InCrWO6 in P-31c | ML-r2SCAN+U shifted to the HSE06 gap | birefringence Δn at long wavelengths: 0.148
SnB₂Se₄ in Cccm | ML-r2SCAN shifted to the HSE06 gap | birefringence Δn at long wavelengths: 0.196
Y3BiS6 in R-3 | ML-r2SCAN+rVV10 shifted to the HSE06 gap | birefringence Δn at long wavelengths: 0.045
CuMn₂Fe₃(VO₄)₆ in P1 | ML-r2SCAN+U shifted to the HSE06 gap | birefringence Δn at long wavelengths: 0.089